| Compound | Space group | Method | Result |
|---|---|---|---|
| Ga1 Ge2 Sr5 | I4/mcm | ML-r²SCAN | net spin moment 0.024 Bohr magnetons per atom |
| Al6 Au1 Ga2 | R-3c | ML-r²SCAN | Im ε<sub>inter</sub> at ħω = 2 eV 41.7 |
| CaAuZn2Al | Imm2 | ML-r²SCAN | density of states at the Fermi level with spin-orbit coupling 0.459 per eV per atom |
| TmMg (110)/SiC (110) [F-43m] | - | ML-r²SCAN+rVV10 | interface dipole (ID) -1.26 eV |
| Mn1 Pd12 Ru3 | P4/mmm | ML-r²SCAN | net spin moment 0.574 Bohr magnetons per atom |
| (011)-oriented Cl2 F6 Mn1 Ni1 Sb2 surface | P2<sub>1</sub> | ML-r²SCAN+rVV10 | occupied surface-state energy referenced to the valence band top 0.280 eV |
| Al8 Fe1 Mn2 | Cm | ML-r²SCAN | intensity reflection coefficient at 550 nm 53.0 % |
| Ca1 In2 O6 V1 | P1 | ML-r²SCAN+U | B/G ratio 2.32 |